The numbers that follow are not calculations or measurements: all are machine-learned estimates of what the specified method would give. Some random noise has been added.

The value we adopt for the ML-predicted HSE06 binding energy (positive if they attract) (between neutral defects) of a pair made of an interstitial Zr atom and an interstitial Pd atom in diamond-cubic Ge is about 1.2 eV.
ML-predicted HSE06 puts the binding energy for neutral defects (energy cost of separating the pair) for a vacancy of Ge next to Pt on Ge's site in zinc-blende SiGe (F-43m, an ordered alloy) at 1.69 eV.
For the H–Pd complex (H_i–Pd_Si) in zinc-blende GeSi (#216, an ordered alloy), the binding energy of the complex (neutral defects, positive means attraction) at the ML-predicted HSE06 level of theory is 2.07 eV.
ML-predicted HSE06 binding energy of the complex (energy released on pairing) for neutral defects for Cr on Si's site next to interstitial H in diamond cubic Si (Fd-3m): about 1.9 eV.
Checked the ML-predicted HSE06 pairing energy (positive if bound) for neutral defects for a vacancy of Ge next to interstitial Hf in diamond-cubic Ge (Fd-3m) and got 2.25 eV.
According to ML-predicted HSE06, the pairing energy for neutral defects (isolated defects minus complex) for Mn on Si's site next to interstitial Ni in zinc-blende SiGe (F-43m, an ordered alloy) equals about 1.6 eV.
For a defect pair of a substitutional vanadium dopant and a Li interstitial defect in Si (silicon), we find the ML-predicted HSE06 binding energy of the complex (neutral defects, isolated defects minus complex) to be 1.07 eV.
Density functional theory with ML-predicted HSE06 puts the binding energy of the complex (positive means attraction) for neutral pair from neutral constituents for the Al_{Ge}–Ag_{i} complex in Ge at 1.31 eV.
Modelling the W-Pt pair (W(i)–Pt(i)) in zinc-blende SiGe (modeled as an ordered alloy) with ML-predicted HSE06, one finds that the binding energy (positive if they attract) (between neutral defects) is 1.1 eV.
In the case of one Au atom in an interstitial position trapped by the Sb3V cluster in diamond cubic Si (Fd-3m) (remark: all defects neutral), the stepwise interstitial binding energy from ML-predicted HSE06 is 3.4 eV.
Within ML-predicted HSE06, the interstitial detachment energy (cost of moving the added interstitial far from the cluster, all species neutral) for the defect in diamond cubic Si (Fd-3m) made by adding one Cr atom in an interstitial position to a vacant site bordered by one N in substitutional positions comes to 2.83 eV.
Result for Ag on Ge's site next to interstitial W in diamond-cubic Ge (Fd-3m), ML-predicted HSE06 level, binding energy (positive if they attract) (between neutral defects): about 1.67 eV.
Applied to the complex formed when an interstitial Zr atom joins the dopant-decorated vacancy Ga4V in Si (silicon), ML-predicted HSE06 gives the sequential binding energy (energy with which the preformed neutral cluster holds one further neutral interstitial) as about 2.1 eV.
